| Compound | Symmetry | Functional | Predicted band gap [eV] |
|---|---|---|---|
| NiCuNb2Pa2O11 | C2221, #20 | ML-HSE06 hybrid DFT | 1.54 |
| CaNiGe2O6 | P1 | ML-HSE06 hybrid DFT | 4.22 |
| ScAgRb2F8 | Cmmm, #65 | ML-HSE06 hybrid DFT | 2.81 |
| C18H12BaIN6Se2 | P-1, #2 | ML-HSE06 hybrid DFT | 1.50 |
| Ga2Cr3V6AlO24 | P-1, #2 | ML-HSE06 hybrid DFT | 3.23 |
| TaCs2OCl5 | I4mm, #107 | ML-HSE06 hybrid DFT | 4.13 |
| Ir2Re5B14 | P21/m, #11 | ML-HSE06 hybrid DFT | 0.00 |
| Ge3CdBr8 | R-3m, #166 | ML-HSE06 hybrid DFT | 3.10 |